amorphous SiO2/HfO2 with an oxide layer of 50% Be and 50% Nb was studied in ML-DFT-r2SCAN (remark: a learned potential made the glass; this method failed a lab check; the HfO2 is largely crystalline), where its threshold shift equals -0.029 V.